Surrogate-model predictions

compound, symmetry, system, functional, result
cubic In2O3, -, Ni at a site normally held by In as a nearest neighbour of one F atom in an interstitial position, surrogate HSE06, "binding energy, neutral complex from neutral partners 0.65 eV"
wurtzite ZnO, P63mc, Cu on Zn's site next to Te on O's site, ML-HSE06, binding energy associated with Cu_Zn(0) + Te_O(+2) → Cu_Zn–Te_O(+2) 0.95 eV
HfO2, Pca21, vacancy left by a missing O atom directly beside As occupying one Hf site, surrogate HSE06, energy gain upon As_Hf(-3) + v_O(0) → As_Hf–v_O(-3) 1.77 eV
4H-SiC, -, substitutional Mg on the Si sublattice beside Ge at a C site, ML-estimated HSE06, binding energy (positive if they attract) (between neutral defects) 1.12 eV
rutile GeO2, P42/mnm, Cl_i interstitial beside As substituting for O, ML-HSE06, energy released by the reaction As_O(+3) + Cl_i(+1) → As_O–Cl_i(+4) 0.21 eV
β-Si3N4, P63/m, interstitial H atom adjacent to substitutional Y on the Si site, ML-HSE06, pair binding energy at total charge -2 -0.19 eV
bulk 2H-WS2, -, complex of substitutional Cl on the S site and a single Si atom replacing W at nearest-neighbour separation, ML-HSE06, stabilization energy of the pair in Cl_S(+1) + Si_W(-1) → Cl_S–Si_W(0) 1 eV
"SiGe, ordered as zinc blende (the real alloy is random)", -, nearest-neighbor pair of a Mg atom occupying a Si site and C in place of one Si atom, surrogate HSE06, binding energy for C_Si(0) + Mg_Si(-2) → C_Si–Mg_Si(-2) 0.23 eV
hexagonal La2O3, P-3m1, Te on O's site next to interstitial La, ML-estimated HSE06, binding energy associated with Te_O(0) + La_i(+3) → Te_O–La_i(+3) 0.55 eV
zinc-blende CdTe, -, N at a site normally held by Te in the first coordination shell of an extra K atom between lattice sites, ML-HSE06, complex binding energy with E_F at the valence band's top 0.48 eV
h-BN, -, Br substituting for N beside substitutional Al on the B sublattice, surrogate HSE06, neutral-state association energy 1.68 eV
InGaZnO4, P2/m, "Si_Ga substitution next to tin in place of one zinc atom, an ordered alloy", surrogate HSE06, binding energy (positive if they attract) (Si_Ga(+1) + Sn_Zn(+1) + e⁻ → Si_Ga–Sn_Zn(+1)) -0.17 eV
rutile SnO2, -, Na at an interstitial site directly beside Zr on the Sn sublattice, ML-HSE06, binding energy with the Fermi level at the conduction band's bottom 0.13 eV
bulk 2H-MoS2, -, Re on Mo's site next to interstitial Cu, surrogate HSE06, binding energy associated with Re_Mo(0) + Cu_i(+1) → Re_Mo–Cu_i(+1) 0.1 eV
β-Ga2O3, -, Cl on O's site next to interstitial N, surrogate HSE06, binding energy (positive if they attract) (Cl_O(+1) + N_i(+2) → Cl_O–N_i(+3)) -1.49 eV
diamond-cubic Ge, Fd-3m, P_Ge substitution beside a K_Ge substitution, surrogate HSE06, binding energy (positive if they attract) (between neutral defects) 1.75 eV
silicon, -, Sb on Si's site next to interstitial Cr, ML-estimated HSE06, pair binding energy at total charge +1 0.08 eV
Cu2O, Pn-3m, complex of Ba on the Cu site and a Sc_Cu substitution, ML-predicted HSE06, binding energy (positive if they attract) (Fermi level at mid-gap) -0.34 eV
zircon-type HfSiO4, -, nearest-neighbour pair of substitutional Te on the O site and As at a site normally held by Si, surrogate HSE06, binding energy (positive if they attract) (As_Si(-1) + Te_O(0) → As_Si–Te_O(-1)) 1.06 eV
litharge-type SnO, -, substitutional Mo on the Sn sublattice next to a Sc_Sn substitution, ML-predicted HSE06, "binding energy, neutral complex from neutral partners 0.89 eV"
cubic Y2O3, Ia-3, Ca atom occupying an Y site next to a Cu interstitial, ML-estimated HSE06, binding energy (positive if they attract) (Fermi level at the conduction band's bottom) -0.07 eV
zinc-blende GaP, -, 1NN complex of Sr at a site normally held by Ga with W substituting for Ga, estimated HSE06, "binding energy, neutral complex from neutral partners 1.79 eV"
CaF2, Fm-3m, 1NN complex of Cl at a site normally held by F with the P_F substitutional defect, ML-estimated HSE06, binding energy (positive if they attract) (Cl_F(0) + P_F(0) → Cl_F–P_F(0)) 1.26 eV
baddeleyite (ZrO2), -, nearest-neighbor pair of a V_Zr vacancy and Y in place of one Zr atom, estimated HSE06, "binding energy, neutral complex from neutral partners 0.03 eV"
"Hf0.5Zr0.5O2 in hafnia's polar orthorhombic form, with Hf and Zr in alternate (001) planes", -, La_Zr substitutional defect next to the Si_Zr substitutional defect, ML-HSE06, binding energy (positive if they attract) (Fermi level at mid-gap) 0.58 eV
wurtzite GaN, P63mc, In_Ga-V_N complex, ML-HSE06, binding energy (positive if they attract) (In_Ga(0) + v_N(+2) → In_Ga–v_N(+2)) 0.39 eV
bulk 2H-WSe2, -, Cl on Se's site next to Mg on W's site, ML-predicted HSE06, binding energy of the complex formed via Cl_Se(+1) + Mg_W(-3) → Cl_Se–Mg_W(-2) 2.03 eV
anatase TiO2, I41/amd, interstitial H and Cl at a site normally held by O side by side, estimated HSE06, binding energy (positive if they attract) (Cl_O(+1) + H_i(+1) → Cl_O–H_i(+2)) -0.04 eV
α-Al2O3, -, 1NN complex of Y at a site normally held by Al with Nb on the Al sublattice, ML-estimated HSE06, complex binding energy for total charge -1 0.52 eV
B3 AlAs, -, nearest-neighbour pair of N substituting for As and the As monovacancy, ML-predicted HSE06, binding energy (positive if they attract) (N_As(0) + v_As(+1) → N_As–v_As(+1)) 0.23 eV
ZB gallium monoarsenide, -, defect pair of a Li interstitial defect and a vanadium interstitial defect, estimated HSE06, "complex binding energy (Li_i[+1] + vanadium_i[0] -> (Li_i-vanadium_i)[+1], energy released on pairing) 0.23 eV"
CuAu-I ordered InGaAs2, P-4m2, "complex of Y at a Ga site and a Cl_i interstitial, an ordered alloy", ML-predicted HSE06, E_B (neutral) 0.34 eV